Machine-learning estimates, not calculations

At the estimated r²SCAN+rVV10 level, TiRe(100) on a CoSn$_2$(110) substrate shows an interfacial work of separation of 3.85 J/m².

According to estimated r²SCAN+rVV10, Ni$_3$Si(111) on a HoRh(100) substrate has an interfacial work of separation of 3.85 J/m².

According to estimated r²SCAN+rVV10, K(111) on a NiSi$_2$(111) substrate has an interfacial work of separation of 1.09 J/m².

According to estimated r²SCAN+rVV10, TaSi$_2$(0001) on a Co$_2$MnSi(111) substrate has an interfacial work of separation of 4.54 J/m².

According to estimated r²SCAN+rVV10, Ti(10$\bar{1}$1) on a CoAl(100) substrate has an interfacial work of separation of 6.65 J/m².

According to estimated r²SCAN+rVV10, LaPt$_2$(111) on a Pd$_5$B$_2$(100) substrate has an interfacial work of separation of 3.52 J/m².

According to estimated r²SCAN+rVV10, TaN(10$\bar{1}$1) [P$\bar{6}$m2] on an ilmenite-type CaSnO$_3$(10$\bar{1}$4) substrate (remark: this method failed a lab check: work of separation) has an interfacial work of separation of 3.15 J/m².

According to estimated r²SCAN+rVV10, PtSi(100) on an Er(0001) substrate has an interfacial work of separation of 4.04 J/m².

According to estimated r²SCAN+rVV10, Pm-3m CoAl(110) on P6/mmm ZrB2(10-11) has an interfacial work of separation of 3.82 J/m².

At the estimated r²SCAN+rVV10 level, Pm-3m YAg(100) on Ibam V6Si5(010) shows an interfacial work of separation of 3.24 J/m².

According to estimated r²SCAN+rVV10, Hf$_3$Ge$_2$(100) on a Cu$_3$Sn(100) substrate has an interfacial work of separation of 2.84 J/m².

At the estimated r²SCAN+rVV10 level, Cs(110) on a Ca$_2$PI(10$\bar{1}$4) substrate (remark: this method failed a lab check: work of separation) shows an interfacial work of separation of 0.29 J/m².

At the estimated r²SCAN+rVV10 level, Ti(0001) on an YF$_3$(010) substrate (remark: this method failed a lab check: work of separation) shows an interfacial work of separation of 0.97 J/m².

At the estimated r²SCAN+rVV10 level, TiSi$_2$(010) [Cmcm] on an YGa$_2$(0001) substrate shows an interfacial work of separation of 3.14 J/m².

At the estimated r²SCAN+rVV10 level, Nb$_6$C$_5$(021) on a Si$_2$N$_2$O(100) substrate (remark: this method failed a lab check: work of separation) shows an interfacial work of separation of 2.49 J/m².

According to estimated r²SCAN+rVV10, Cd(0001) on Mo2C(101) (ζ-Fe2N structure) (remark: this method has passed no lab check, and failed one on pairs that react) has an interfacial work of separation of 2.2 J/m².

At the estimated r²SCAN+rVV10 level, Ir(110) on an YPt$_2$(110) substrate shows an interfacial work of separation of 5.02 J/m².

At the estimated r²SCAN+rVV10 level, TiO(001) on a FeNi(101) substrate shows an interfacial work of separation of 2.64 J/m².

At the estimated r²SCAN+rVV10 level, NdCd(110) on an YPt$_2$(110) substrate shows an interfacial work of separation of 3.07 J/m².

According to estimated r²SCAN+rVV10, LaNi$_2$(100) on a ThNi$_2$(10$\bar{1}$1) substrate has an interfacial work of separation of 2.69 J/m².

According to estimated r²SCAN+rVV10, WC(10$\bar{1}$1) on an AgCoO$_2$(0001) substrate (remark: this method failed a lab check: work of separation) has an interfacial work of separation of 2.3 J/m².

At the estimated r²SCAN+rVV10 level, MgSiN$_2$(010) on a Rb$_2$TeCl$_6$(100) substrate shows an interfacial work of separation of 0.35 J/m².

At the estimated r²SCAN+rVV10 level, Fddd TiSi2(001) on P42/mnm IrO2(110) shows an interfacial work of separation of 3.68 J/m².

According to estimated r²SCAN+rVV10, Mo(110) on a SnO$_2$(101) substrate (remark: this method failed a lab check: work of separation) has an interfacial work of separation of 3.74 J/m².